Estimated by a model fitted to DFT

Task: estimate the ML-estimated r2SCAN+rVV10 result for cubic TiN (100) with a CsCl-type TiRe (111) overlayer.
Answer: work of separation 3.13 J m⁻²

Task: estimate the ML-estimated r2SCAN+rVV10 result for cubic CsCl (110) with an orthorhombic perovskite BaPbO$_3$ (121) overlayer.
Answer: work of separation 0.52 J m⁻²

Task: estimate the ML-estimated r2SCAN+rVV10 result for Im-3m Li(110) on P63mc ZnO(10-10) (remark: this method failed a lab check: work of separation).
Answer: work of separation 1.74 J m⁻²

Task: estimate the ML-estimated r2SCAN+rVV10 result for hexagonal VB$_2$ (10$\bar{1}$1) with an orthorhombic ZrPtGe (101) overlayer.
Answer: work of separation 2.83 J m⁻²

Task: estimate the ML-estimated r2SCAN+rVV10 result for cubic ZrN (100) with a ζ-Fe2N-type W$_2$C (010) overlayer.
Answer: work of separation 3.18 J m⁻²

Q: What does ML-estimated r2SCAN+rVV10 give for body-centered cubic Na (100) with a tetragonal Mo$_3$B$_2$ (100) overlayer?
A: The work of separation is 1.6 J m⁻².

Q: What does ML-estimated r2SCAN+rVV10 give for rhombohedral Ga$_2$O$_3$ (01$\bar{1}$2) with a cubic Fe (100) overlayer (remark: this method failed a lab check: work of separation)?
A: The work of separation is 1.89 J m⁻².

Q: What does ML-estimated r2SCAN+rVV10 give for Fm-3m HgF2(110) on Pnma CaZrO3(100)?
A: The work of separation is 2.32 J m⁻².

Q: What does ML-estimated r2SCAN+rVV10 give for hexagonal BeO (10$\bar{1}$0) with a hexagonal Hf (0001) overlayer (remark: this method failed a lab check: work of separation)?
A: The work of separation is 1.46 J m⁻².

Q: What does ML-estimated r2SCAN+rVV10 give for Pm-3m Sr3SnO(110) on Im-3m Ir3Ge7(110)?
A: The work of separation is 1.68 J m⁻².

Q: What does ML-estimated r2SCAN+rVV10 give for rhombohedral Y$_2$C (0001) with a CsCl-type HoRh (111) overlayer?
A: The work of separation is 2.61 J m⁻².

Q: What does ML-estimated r2SCAN+rVV10 give for tetragonal NbP (101) with a hexagonal Mg (10$\bar{1}$0) overlayer?
A: The work of separation is 2.18 J m⁻².

Q: What does ML-estimated r2SCAN+rVV10 give for cubic TaN (100) with a cubic AuZn (110) overlayer?
A: The work of separation is 2.06 J m⁻².

Q: What does ML-estimated r2SCAN+rVV10 give for Im-3m Na(100) on I4/mmm CaO2(001) (remark: this method failed a lab check: work of separation)?
A: The work of separation is 0.91 J m⁻².

Q: What does ML-estimated r2SCAN+rVV10 give for anosovite-type Ta$_3$N$_5$ (001) with a hexagonal V$_2$AlC (0001) overlayer (remark: this method failed a lab check: work of separation)?
A: The work of separation is 4.12 J m⁻².

Task: estimate the ML-estimated r2SCAN+rVV10 result for cubic TmAu (100) with a hexagonal NbN (10$\bar{1}$0) overlayer.
Answer: work of separation 3.14 J m⁻²

Task: estimate the ML-estimated r2SCAN+rVV10 result for cubic GaSb (110) with a monoclinic Bi$_2$In$_4$S$_9$ (001) overlayer.
Answer: work of separation 0.72 J m⁻²

Task: estimate the ML-estimated r2SCAN+rVV10 result for Fm-3m ScS(100) on Fm-3m HfB12(111).
Answer: work of separation 3.22 J m⁻²

Q: What does ML-estimated r2SCAN+rVV10 give for γ-Mg$_2$GeO$_4$ (111) with a hexagonal Be (0001) overlayer (remark: this method failed a lab check: work of separation)?
A: The work of separation is 2.09 J m⁻².

Task: estimate the ML-estimated r2SCAN+rVV10 result for Pm-3m SmRh(110) on Pnma Ni2Si(101).
Answer: work of separation 3.21 J m⁻²

Task: estimate the ML-estimated r2SCAN+rVV10 result for cubic BaZrO$_3$ (110) with a L12 ThRh$_3$ (100) overlayer (remark: this method failed a lab check: work of separation).
Answer: work of separation 1.63 J m⁻²

Task: estimate the ML-estimated r2SCAN+rVV10 result for tetragonal Pd$_4$S (100) with a L12 NbRh$_3$ (110) overlayer.
Answer: work of separation 4.39 J m⁻²

Q: What does ML-estimated r2SCAN+rVV10 give for tetragonal Ba$_2$OTe (001) with a hexagonal Hf (0001) overlayer (remark: this method failed a lab check: work of separation)?
A: The work of separation is 0.92 J m⁻².

Q: What does ML-estimated r2SCAN+rVV10 give for cubic MgS (100) with a fcc Cu (111) overlayer (remark: this method failed a lab check: work of separation)?
A: The work of separation is 0.88 J m⁻².

Task: estimate the ML-estimated r2SCAN+rVV10 result for cubic CsPbCl$_3$ (100) with a zircon-type TaBO$_4$ (110) overlayer.
Answer: work of separation 0.41 J m⁻²

Task: estimate the ML-estimated r2SCAN+rVV10 result for cubic ScSb (100) with a trigonal Ta$_2$C (01$\bar{1}$1) overlayer.
Answer: work of separation 2.21 J m⁻²

Task: estimate the ML-estimated r2SCAN+rVV10 result for hexagonal YSi$_2$ (10$\bar{1}$0) with a tetragonal TiAl (101) overlayer.
Answer: work of separation 2.55 J m⁻²

Q: What does ML-estimated r2SCAN+rVV10 give for the Ta-terminated tungsten carbide-structured TaN (0001)/V (110) interface (remark: this method has passed no lab check, and failed one on pairs that react)?
A: The work of separation is 5.71 J m⁻².

Task: estimate the ML-estimated r2SCAN+rVV10 result for Pm-3m NdHg(110) on Ibam V6Si5(011).
Answer: work of separation 2.43 J m⁻²

Task: estimate the ML-estimated r2SCAN+rVV10 result for half-Heusler YPtSb (110) with a hexagonal Sr (10$\bar{1}$0) overlayer (remark: this method failed a lab check: work of separation).
Answer: work of separation 1.79 J m⁻²

Q: What does ML-estimated r2SCAN+rVV10 give for Fm-3m Ag(100) on I4/mcm Ir3Si(001)?
A: The work of separation is 3.05 J m⁻².

Task: estimate the ML-estimated r2SCAN+rVV10 result for cubic ZrRu (100) with an orthorhombic TiSi (210) overlayer.
Answer: work of separation 4.05 J m⁻²